Estimated by a model fitted to DFT

According to surrogate r²SCAN+rVV10, cubic KZnF3(100) with a fcc Au(110) overlayer (remark: this method failed a lab check: work of separation) has a work of interfacial separation of 0.71 J/m2.